These notes report only estimates from a machine-learned model of what the named methods would give, not calculations or measurements. Some random noise has been added.

Applied to a complex of P substituting for Si and Zn at an interstitial site in zinc blende Si0.5Ge0.5 (an ordered alloy), ML-HSE06 hybrid DFT gives the association energy for neutral defects (positive = bound) as 0.71 eV.
For reference, the ML-HSE06 hybrid DFT binding energy (positive if they attract) (between neutral defects) for a Be_Si-Te_N pair in β-trisilicon tetranitride is 6.48 eV.
Modelling the Re(0001)/Mo2C(111) boundary decorated with 6.1e14 H atoms per square centimetre (remark: not checked against measurements) with ML-r2SCAN meta-GGA, one finds that the work of separation (relaxed, with the impurity staying on whichever surface gives the lower energy) is about 3.08 J m-2.
The value we adopt for the ML-r2SCAN+rVV10 impurity-modified work of separation of an overlayer of W(110) on polar orthorhombic hafnia-structured HfO2(210) with 7.9e14 H atoms per square centimetre at the buried interface (remark: this method failed a lab check: a work of adhesion's change between two substrates) is 1.3 J m-2.
According to ML-HSE06 hybrid DFT, the binding energy of the complex (positive means attraction) for neutral defects for the Na–Re complex (Na_{i}–Re_{Si}) in diamond cubic silicon equals 1.81 eV.
Note on NiAl(110) in contact with CoSi(001) across an interface containing 1.1e15 atoms/cm² of S (remark: not checked against measurements): impurity-modified work of separation with ML-r2SCAN meta-GGA is 0.9 J m-2.
For a single Sc interstitial located at the SiGe(110)/Ti5Ge3 boundary (remark: an idealized interface), the ML-r2SCAN meta-GGA interface segregation energy is -2.31 eV.
Question: For Ti on Ge's site next to interstitial Cr in diamond-cubic Ge (Fd-3m), what is the binding energy (positive if they attract) (between neutral defects) in ML-HSE06 hybrid DFT? Answer: about 1.84 eV.
The binding energy (positive if they attract) (between neutral defects) obtained with ML-HSE06 hybrid DFT for a Te atom occupying an O lattice site complexed with a Se atom occupying an O lattice site (Te$_\text{O}$–Se$_\text{O}$) in ceria (CeO$_{2}$) is about 0.64 eV.
The short answer is that the ML-HSE06 hybrid DFT binding energy E_b (isolated defects minus complex) for neutral defects for Sb_Ca–Co_i in calcium fluoride (CaF2) (Fm-3m) is 1.25 eV.
ML-HSE06 hybrid DFT | the complex formed by the N interstitial and the Co interstitial (Nᵢ–Coᵢ) in cadmium telluride (CdTe) | binding energy (positive means attraction) for neutral defects | about 3.32 eV
Using ML-r2SCAN meta-GGA, we find that the segregation energy (best interface site versus semiconductor bulk, negative values favour pile-up) for Be on a host lattice site at the interface of Mo3Ge (A15) on Si(001) (remark: an idealized interface) is about -1.9 eV.
For Rh(111) in contact with CoSi(001) across an interface containing 5.2 atoms/nm² of Al (remark: not checked against measurements), the ML-r2SCAN meta-GGA relaxed separation energy per unit area is 2.6 J m-2.
According to ML-r2SCAN meta-GGA, the work of adhesion (energy per area to part the interface into relaxed surfaces, leaving the impurity where the energy is lower) for the TiN(001)/ε-TaN-structured TaN(10-11) boundary decorated with C at a dose of 3.6e14 cm^-2 (remark: not checked against measurements) equals about 1.7 J m-2.
